V₂RaTeO₈ (space group P2₁/c, monoclinic), vanadium-on-Te antisite defect
functional: ML-DFT-HSE06
remark: further charges may be stable
transition level above valence band (0/-1): 2.28 eV

Cu2GaAlSe4 (space group I-42m), Cu vacancy
functional: ML-r²SCAN with HSE06 band edges
remark: further charges may be stable
transition level above valence band (0/-1): 0.07 eV

HgCd7Te8 (space group F-43m), N on Te's site
functional: ML-DFT-HSE06
remark: further charges may be stable
transition level above valence band (0/-1): 0.07 eV

MoS2 (space group P63/mmc), N on S's site
functional: ML-DFT-HSE06
remark: further charges may be stable
transition level above valence band (0/-1): 0.18 eV

icosahedral boron arsenide (B₆As), B-on-As antisite defect
functional: ML-DD-RSH-CAM
remark: further charges may be stable
transition level above valence band (0/-1): 1.12 eV

Hf3TiO8 (space group P-1), Ag on Ti's site
functional: ML-DD-RSH-CAM
remark: further charges may be stable
transition level above valence band (0/-1): 1.97 eV

barium tetragermanate-type BaSi₄O₉ (space group P321, trigonal), N substitutional on O
functional: ML-DFT-HSE06
remark: further charges may be stable
transition level above valence band (0/-1): 2.43 eV

Ga₃AgAs₂Se₂ (space group P4̄m2, tetragonal), N substitutional on Se
functional: ML-r²SCAN with HSE06 band edges
remark: further charges may be stable
transition level above valence band (0/-1): 0.20 eV

SiS₂ (space group I4̄2d, tetragonal), Br substitutional on S
functional: ML-DD-RSH-CAM
remark: further charges may be stable
transition level above valence band (0/-1): 3.59 eV

BiIn2Se4 (space group P4/nnc), interstitial H
functional: ML-r²SCAN+rVV10 with HSE06 band edges
remark: further charges may be stable
transition level above valence band (0/-1): 1.52 eV

ZnBe3Te4 (space group P-43m), Li on Zn's site
functional: ML-r²SCAN with HSE06 band edges
remark: further charges may be stable
transition level above valence band (0/-1): 0.10 eV

GeC (space group P63mc), C vacancy
functional: ML-r²SCAN with HSE06 band edges
remark: further charges may be stable
transition level above valence band (0/-1): 2.14 eV

GdB₃O₆ (space group P6̄c2, hexagonal), B-site vacancy
functional: ML-DFT-HSE06
remark: further charges may be stable
transition level above valence band (0/-1): 2.04 eV

P (space group P1̄, triclinic), substitutional Be
functional: ML-DFT-HSE06
remark: further charges may be stable
transition level above valence band (0/-1): 0.93 eV

bismuth tantalum oxide (BiTa₇O₁₉) (space group P6̄c2, hexagonal), W substitutional on Ta
functional: ML-DFT-HSE06
remark: further charges may be stable
transition level above valence band (0/-1): 3.74 eV

ordered Bi₂Te₀.₃₇₅S₂.₆₂₅ (space group Pm, monoclinic), In substitutional on Bi
functional: ML-DFT-HSE06
remark: further charges may be stable
transition level above valence band (0/-1): 1.30 eV

As₂Te₃ (space group C2/m, monoclinic), O substitutional on As
functional: ML-DFT-HSE06
remark: further charges may be stable
transition level above valence band (0/-1): 0.23 eV

Mg₂SiO₄ (space group Fd3̄m, cubic), N substitutional on O
functional: ML-DFT-HSE06
remark: further charges may be stable
transition level above valence band (0/-1): 3.32 eV

AlS2 (space group P21/c), As on S's site
functional: ML-r²SCAN+rVV10 with HSE06 band edges
remark: further charges may be stable
transition level above valence band (0/-1): 1.93 eV

lanthanum gallium oxide (La₃GaO₆) (space group Cmc2₁, orthorhombic), Ni substitutional on Ga
functional: ML-DFT-HSE06
remark: further charges may be stable
transition level above valence band (0/-1): 2.09 eV

copper zinc tin sulfide (Cu₂ZnSnS₄) (space group I4̄, tetragonal), Zn-on-Sn antisite defect
functional: ML-r²SCAN with HSE06 band edges
remark: further charges may be stable
transition level above valence band (0/-1): 0.08 eV

Li₅SbS₄Cl₂ (space group Amm2, orthorhombic), Li-on-Cl antisite defect
functional: ML-r²SCAN with HSE06 band edges
remark: further charges may be stable
transition level above valence band (0/-1): 2.92 eV

LiPF₆ (space group R3̄, rhombohedral), Ir substitutional on P
functional: ML-DFT-HSE06
remark: further charges may be stable
transition level above valence band (0/-1): 5.14 eV

CdBeTe2 (space group I-42d), Pd on Cd's site
functional: ML-r²SCAN+rVV10 with HSE06 band edges
remark: further charges may be stable
transition level above valence band (0/-1): 0.95 eV

yttrium fluoride (YF₃) (space group Pm3̄m, cubic), F self-interstitial
functional: ML-r²SCAN with HSE06 band edges
remark: further charges may be stable
transition level above valence band (0/-1): 2.52 eV

mercury beryllium selenide (Hg₄BeSe₅) (space group I4̄, tetragonal), Li substitutional on Hg
functional: ML-DFT-HSE06
remark: further charges may be stable
transition level above valence band (0/-1): 0.01 eV

Ba₃Nb₂O₁₈P₄ (space group P1̄, triclinic), N substitutional on O
functional: ML-r²SCAN with HSE06 band edges
remark: further charges may be stable
transition level above valence band (0/-1): 2.01 eV

lithium copper sulfide (Li₂Cu₄S₃) (space group C2/m, monoclinic), Li-site vacancy
functional: ML-r²SCAN with HSE06 band edges
remark: further charges may be stable
transition level above valence band (0/-1): 0.02 eV

zinc tin selenide (Zn₂SnSe₄) (space group I4̄, tetragonal), Al substitutional on Sn
functional: ML-r²SCAN+rVV10 with HSE06 band edges
remark: further charges may be stable
transition level above valence band (0/-1): 0.17 eV

Ra₆SrZrB₆O₁₈ (space group R3̄, rhombohedral), Al substitutional on Zr
functional: ML-DFT-HSE06
remark: further charges may be stable
transition level above valence band (0/-1): 0.71 eV

Al₂Ag₂TeS₃ (space group C2, monoclinic), Mg substitutional on Al
functional: ML-r²SCAN with HSE06 band edges
remark: further charges may be stable
transition level above valence band (0/-1): 0.36 eV

barium copper oxide (BaCu₂O₂) (space group I4₁/amd, tetragonal), H at an interstitial site
functional: ML-r²SCAN with HSE06 band edges
remark: further charges may be stable
transition level above valence band (0/-1): 1.98 eV